ML estimates for possibly hypothetical materials.

Within ML-HSE06 with spin–orbit coupling, the junction between InGaP (50% In) and In$_{0.0625}$Ga$_{0.9375}$As$_{0.8125}$P$_{0.1875}$, strained to InP (001) (remark: this method failed a lab check) is found to have a conduction band discontinuity ΔE$_c$ (positive if higher in In$_{0.0625}$Ga$_{0.9375}$As$_{0.8125}$P$_{0.1875}$) of -0.2 eV. Al0.125Ga0.875As0.4375Sb0.5625/In0.25Al0.75As0.75Sb0.25 on InP(110) was studied in ML-HSE06 with spin–orbit coupling (remark: this method failed a lab check), where its conduction band discontinuity ΔE$_c$ (positive if higher in In$_{0.25}$Al$_{0.75}$As$_{0.75}$Sb$_{0.25}$) equals 0.2 eV. the junction between In$_{0.3125}$Ga$_{0.6875}$As$_{0.25}$Sb$_{0.75}$ and Hg$_{0.5}$Zn$_{0.25}$Mg$_{0.25}$Se, strained to CdTe (001) was studied in ML-HSE06 with spin–orbit coupling (remark: this method failed a lab check), where its conduction band discontinuity ΔE$_c$ (positive if higher in Hg$_{0.5}$Zn$_{0.25}$Mg$_{0.25}$Se) equals -0.2 eV. the junction between GaAsP (37.5% P) and Al$_{0.875}$Ga$_{0.125}$As$_{0.5}$P$_{0.5}$, strained to InP (001) was studied in ML-HSE06 with spin–orbit coupling (remark: this method failed a lab check), where its conduction band discontinuity ΔE$_c$ (positive if higher in Al$_{0.875}$Ga$_{0.125}$As$_{0.5}$P$_{0.5}$) equals 0.0 eV. the junction between InAlSb (56.25% In) and InAlSb (75% In), strained to GaP (001) was studied in ML-HSE06 with spin–orbit coupling (remark: this method failed a lab check), where its conduction band discontinuity ΔE$_c$ (positive if higher in In$_{0.75}$Al$_{0.25}$Sb) equals 0.0 eV. the junction between SiGe (90.625% Ge) and SiGe (50% Ge), strained to Si (001) was studied in ML-HSE06 with spin–orbit coupling (remark: this method failed a lab check), where its conduction band discontinuity ΔE$_c$ (positive if higher in Si$_{0.5}$Ge$_{0.5}$) equals -0.2 eV. Within ML-HSE06 with spin–orbit coupling, In0.25Al0.4375Ga0.3125N/Al0.375Ga0.625N on GaN(10−10) (remark: this method failed a lab check) is found to have a conduction band discontinuity ΔE$_c$ (positive if higher in Al$_{0.375}$Ga$_{0.625}$N) of 0.6 eV. Within ML-HSE06 with spin–orbit coupling, In0.625Al0.375As0.625Sb0.375/GaAs0.25Sb0.75 on InAs(001) (remark: this method failed a lab check) is found to have a conduction band discontinuity ΔE$_c$ (positive if higher in GaAs$_{0.25}$Sb$_{0.75}$) of 0.0 eV. the junction between In$_{0.375}$Al$_{0.5}$Ga$_{0.125}$As and InAlAs (25% In), strained to InP (110) was studied in ML-HSE06 with spin–orbit coupling (remark: this method failed a lab check), where its conduction band discontinuity ΔE$_c$ (positive if higher in In$_{0.25}$Al$_{0.75}$As) equals 0.3 eV. the junction between In$_{0.1875}$Ga$_{0.8125}$As$_{0.9375}$P$_{0.0625}$ and GaAs, strained to GaAs (110) was studied in ML-HSE06 with spin–orbit coupling (remark: this method failed a lab check), where its conduction band discontinuity ΔE$_c$ (positive if higher in GaAs) equals 0.1 eV. Zn0.1875Cd0.3125Mg0.5S/GaAs on Ge(110) was studied in ML-HSE06 with spin–orbit coupling (remark: this method failed a lab check), where its conduction band discontinuity ΔE$_c$ (positive if higher in GaAs) equals 0.0 eV. Within ML-HSE06 with spin–orbit coupling, the junction between InGaAs (56.25% In) and GaAs, strained to In$_{0.0625}$Ga$_{0.9375}$P (001) (remark: this method failed a lab check) is found to have a conduction band discontinuity ΔE$_c$ (positive if higher in GaAs) of 0.5 eV. Within ML-HSE06 with spin–orbit coupling, AlAs/In0.1875Al0.8125As0.5625P0.4375 on Si0.75Ge0.25(001) (remark: this method failed a lab check) is found to have a conduction band discontinuity ΔE$_c$ (positive if higher in In$_{0.1875}$Al$_{0.8125}$As$_{0.5625}$P$_{0.4375}$) of 0.0 eV. Within ML-HSE06 with spin–orbit coupling, the junction between AlAsP (50% P) and InAlP (87.5% In), strained to In$_{0.625}$Al$_{0.375}$As (001) (remark: this method failed a lab check) is found to have a conduction band discontinuity ΔE$_c$ (positive if higher in In$_{0.875}$Al$_{0.125}$P) of 0.1 eV. Within ML-HSE06 with spin–orbit coupling, Zn0.3125Cd0.6875Te/Hg0.6875Cd0.3125Te on MgTe(001) (remark: this method failed a lab check) is found to have a conduction band discontinuity ΔE$_c$ (positive if higher in Hg$_{0.6875}$Cd$_{0.3125}$Te) of -0.9 eV. Within ML-HSE06 with spin–orbit coupling, GaAs0.6875P0.3125/GaAs0.5P0.5 on InP(001) (remark: this method failed a lab check) is found to have a conduction band discontinuity ΔE$_c$ (positive if higher in GaAs$_{0.5}$P$_{0.5}$) of 0.1 eV. Within ML-HSE06 with spin–orbit coupling, In0.0625Al0.9375As0.1875P0.8125/Al0.375Ga0.625As0.8125Sb0.1875 on GaAs(110) (remark: this method failed a lab check) is found to have a conduction band discontinuity ΔE$_c$ (positive if higher in Al$_{0.375}$Ga$_{0.625}$As$_{0.8125}$Sb$_{0.1875}$) of 0.4 eV. AlN/Mg0.1875Zn0.8125O on ZnO(10−10) was studied in ML-HSE06 with spin–orbit coupling (remark: this method failed a lab check), where its conduction band discontinuity ΔE$_c$ (positive if higher in Mg$_{0.1875}$Zn$_{0.8125}$O) equals -1.2 eV. Within ML-HSE06 with spin–orbit coupling, the junction between AlGaSb (87.5% Al) and In$_{0.1875}$Al$_{0.8125}$As$_{0.1875}$Sb$_{0.8125}$, strained to InAs (110) (remark: this method failed a lab check) is found to have a conduction band discontinuity ΔE$_c$ (positive if higher in In$_{0.1875}$Al$_{0.8125}$As$_{0.1875}$Sb$_{0.8125}$) of 0.0 eV. the junction between In$_{0.25}$Al$_{0.1875}$Ga$_{0.5625}$As and In$_{0.125}$Al$_{0.625}$Ga$_{0.25}$As, strained to GaSb (001) was studied in ML-HSE06 with spin–orbit coupling (remark: this method failed a lab check), where its conduction band discontinuity ΔE$_c$ (positive if higher in In$_{0.125}$Al$_{0.625}$Ga$_{0.25}$As) equals 0.5 eV. Within ML-HSE06 with spin–orbit coupling, the junction between AlAsSb (12.5% Sb) and InAlP (37.5% In), strained to In$_{0.25}$Al$_{0.75}$P (001) (remark: this method failed a lab check) is found to have a conduction band discontinuity ΔE$_c$ (positive if higher in In$_{0.375}$Al$_{0.625}$P) of 0.1 eV. the junction between SiGe (62.5% Ge) and Si, strained to GaAs (110) was studied in ML-HSE06 with spin–orbit coupling (remark: this method failed a lab check), where its conduction band discontinuity ΔE$_c$ (positive if higher in Si) equals -0.4 eV. Within ML-HSE06 with spin–orbit coupling, the junction between HgCdTe (68.75% Hg) and CdMgTe (68.75% Cd), strained to CdTe (001) (remark: this method failed a lab check) is found to have a conduction band discontinuity ΔE$_c$ (positive if higher in Cd$_{0.6875}$Mg$_{0.3125}$Te) of 1.1 eV. Within ML-HSE06 with spin–orbit coupling, AlAs0.4375P0.0625Sb0.5/Hg0.375Mg0.25Cd0.375S0.75Te0.25 on InP(110) (remark: this method failed a lab check) is found to have a conduction band discontinuity ΔE$_c$ (positive if higher in Hg$_{0.375}$Mg$_{0.25}$Cd$_{0.375}$S$_{0.75}$Te$_{0.25}$) of -1.0 eV.